Surrogate-model predictions

surrogate r2SCAN+rVV10 predicts that hexagonal NiAs(10-10)/cubic ZrRh3(111) has an interfacial work of separation of 3.28 J m⁻².
surrogate r2SCAN+rVV10 gives cubic Si(110)/tetragonal SnO(001) an interfacial work of separation of 0.89 J m⁻².